ML-r2SCAN with HSE06 band edges predicts that an YGa$_6$/Si(111) Schottky contact (remark: this method failed a lab check) has an n-type Schottky barrier of 0.39 eV.
ML-r2SCAN with HSE06 band edges predicts that a ScNi$_2$Ga/AlP(110) Schottky contact (remark: this method failed a lab check) has an n-type Schottky barrier of 0.48 eV.
ML-r2SCAN with HSE06 band edges gives a MgAu/ZnO(000$\bar{1}$) Schottky contact (remark: this method failed a lab check) an n-type Schottky barrier of 0.12 eV.
ML-r2SCAN with HSE06 band edges predicts that Mo on GaN(10-10) (remark: this method failed a lab check) has an n-type Schottky barrier of 0.88 eV.
ML-r2SCAN with HSE06 band edges gives a CuGa$_2$/GaN(000$\bar{1}$) Schottky contact (remark: this method failed a lab check) an n-type Schottky barrier of 0.68 eV.
ML-r2SCAN with HSE06 band edges predicts that GdSi2 on 4H-SiC(0001) (remark: this method failed a lab check; 4f levels left out) has an n-type Schottky barrier of 1.08 eV.
ML-r2SCAN with HSE06 band edges gives Re on α-Ga2O3(0001) (remark: this method failed a lab check) an n-type Schottky barrier of 0.83 eV.
ML-r2SCAN with HSE06 band edges gives a Ni$_3$B/Si(111) Schottky contact, with Cl segregated at the interface (remark: this method failed a lab check) an n-type Schottky barrier of 0.52 eV.
ML-r2SCAN with HSE06 band edges predicts that a ScSn$_2$/CdZnTe$_2$(001) Schottky contact (remark: this method failed a lab check) has an n-type Schottky barrier of 0.34 eV.
ML-r2SCAN with HSE06 band edges predicts that VPd2 on In2AsP(110) (remark: this method failed a lab check) has an n-type Schottky barrier of -0.02 eV.
ML-r2SCAN with HSE06 band edges gives a Nb/c-BN(001) Schottky contact (remark: this method failed a lab check) an n-type Schottky barrier of 3.22 eV.
ML-r2SCAN with HSE06 band edges predicts that PdSn4 on Ge(001) (remark: this method failed a lab check) has an n-type Schottky barrier of 0.64 eV.